Surrogate-model predictions

- silicon (Si), boron at a substitutional site paired with vanadium at a substitutional site: ML-predicted HSE06 (remark: shallow levels aren't counted) transition level ε(0/-) measured from the VBM 0.97 eV
- monoclinic HfO2, Fe_Hf-W_Hf pair: ML-HSE06 (remark: shallow levels aren't counted) transition level for +1/0 relative to the VBM 2.77 eV
- β-Ga2O3, nearest-neighbour pair of one Ga atom in place of a host O atom and the Ga monovacancy: estimated HSE06 (remark: shallow levels aren't counted) ε(+1/0) above the valence band maximum 2.92 eV
- α-quartz SiO2, complex of beryllium on the silicon site and a nitrogen atom occupying an oxygen site: estimated HSE06 (remark: shallow levels aren't counted) thermodynamic charge transition level (+2/+1) from the valence band 1.05 eV
- 4H-SiC in P63mc, sulfur atom occupying a carbon site paired with a S_Si substitution: surrogate HSE06 (remark: shallow levels aren't counted) transition level above valence band (+2/+1) 2.31 eV
- wurtzite AlN, Sc on the Al site next to a Li_i interstitial: ML-estimated HSE06 (remark: shallow levels aren't counted) thermodynamic +1/-1 level above the valence band 5.18 eV